Estimates for ideal, clean interfaces

orthorhombic LaAsTe(001) grown on orthorhombic SrN₆(011) was studied in estimated r2SCAN+rVV10, where its work of separation W_sep equals 0.44 J m⁻².

I-43m Li3NbO4(110) on I-42m Cu2CdGeTe4(110) was studied in estimated r2SCAN+rVV10, where its work of separation W_sep equals 0.96 J m⁻².

orthorhombic YGe(111) grown on cubic Li₂S(111) was studied in estimated r2SCAN+rVV10 (remark: this method failed a lab check: work of separation), where its work of separation W_sep equals 0.62 J m⁻².

Within estimated r2SCAN+rVV10, P63/m Nb3Te4(10-10) on C2/c SrSiO3(11-1) (remark: this method failed a lab check: work of separation) is found to have a work of separation W_sep of 0.84 J m⁻².

hexagonal Ta₅N₆(0001) grown on rhombohedral Ga₂O₃(0001) was studied in estimated r2SCAN+rVV10 (remark: this method failed a lab check: work of separation), where its work of separation W_sep equals 4.36 J m⁻².

fcc Co(111) grown on rhombohedral CaPtF₆(011̄2) was studied in estimated r2SCAN+rVV10 (remark: this method failed a lab check: work of separation), where its work of separation W_sep equals 0.85 J m⁻².

tetragonal ZrH₂(112) grown on hexagonal Zr(101̄0) was studied in estimated r2SCAN+rVV10, where its work of separation W_sep equals 3.48 J m⁻².

Within estimated r2SCAN+rVV10, α-ZnAl₂S₄(110) grown on tetragonal PtS(101) is found to have a work of separation W_sep of 1.1 J m⁻².

tetragonal InBi(001) grown on tetragonal W₅Si₃(100) was studied in estimated r2SCAN+rVV10, where its work of separation W_sep equals 1.57 J m⁻².

Within estimated r2SCAN+rVV10, orthorhombic Sc₂S₃(001) grown on TiO₂(101) (I4₁/amd) is found to have a work of separation W_sep of 1.13 J m⁻².

D88 Ti₅Si₃(101̄0) grown on CrB-type TaB(001) was studied in estimated r2SCAN+rVV10, where its work of separation W_sep equals 4.57 J m⁻².

tetragonal NbP(001) grown on cubic NbC(100) was studied in estimated r2SCAN+rVV10, where its work of separation W_sep equals 3.14 J m⁻².

Within estimated r2SCAN+rVV10, tetragonal TaO₂(101) grown on fcc Pt(111) is found to have a work of separation W_sep of 4.15 J m⁻².

Within estimated r2SCAN+rVV10, hexagonal PtSb(101̄0) grown on orthorhombic perovskite NaMgF₃(010) (remark: this method failed a lab check: work of separation) is found to have a work of separation W_sep of 0.26 J m⁻².

NaCl-type LiH(100) grown on cubic BaSnO₃(110) was studied in estimated r2SCAN+rVV10, where its work of separation W_sep equals 0.93 J m⁻².

Within estimated r2SCAN+rVV10, P6/mmm FeSn(10-10) on P21/m ZrS3(001) (remark: this method failed a lab check: work of separation) is found to have a work of separation W_sep of 0.43 J m⁻².